ML-DFT-r2SCAN gives a neutral missing O atom in Mg5O3 in P4/nmm, No. 129 (oxygen-rich environment) a defect formation energy of 6.1 eV.
ML-DFT-r2SCAN gives a neutral O vacancy in CaNi3CoO8 in R-3m (O-rich) a defect formation energy of 1.6 eV.
ML-r2SCAN+U gives a neutral missing O atom in LuNi2O4 in Fd-3m, No. 227 (oxygen-rich environment) a defect formation energy of 2.2 eV.
ML-DFT-r2SCAN predicts that a neutral missing O atom in Sr2DyOsO6 in C2/m, No. 12 (oxygen-rich environment) has a defect formation energy of 5.0 eV.
ML-DFT-r2SCAN predicts that a neutral missing Mn atom in VMnSi in Pnma, No. 62 (manganese-rich environment) has a defect formation energy of 2.2 eV.
ML-DFT-r2SCAN predicts that a neutral missing Nb atom in NbGa3Ge2As in P4mm, No. 99 (niobium-rich environment) has a defect formation energy of 2.3 eV.
ML-DFT-r2SCAN predicts that a neutral missing O atom in Ac2Pd2O5 in P4_2/m, No. 84 (oxygen-rich environment) has a defect formation energy of 3.5 eV.
ML-DFT-r2SCAN gives a neutral missing Y atom in YMn3Cu2 in P6/mmm, No. 191 (yttrium-rich environment) a defect formation energy of 3.4 eV.
ML-DFT-r2SCAN gives a neutral O vacancy in Eu2Zn(BO3)2 in C2/m (O-rich) a defect formation energy of 5.7 eV.
ML-DFT-r2SCAN gives a neutral missing Si atom in AlSi4Cu in F-43m, No. 216 (silicon-rich environment) a defect formation energy of 1.5 eV.
ML-DFT-r2SCAN predicts that a neutral missing Sc atom in Mn4TaSc3 in P4/mmm, No. 123 (scandium-rich environment) has a defect formation energy of 2.3 eV.
ML-DFT-r2SCAN predicts that a neutral missing Pt atom in Ba4LiMoPtO9 in R-3c, No. 167 (platinum-rich environment) has a defect formation energy of 1.0 eV.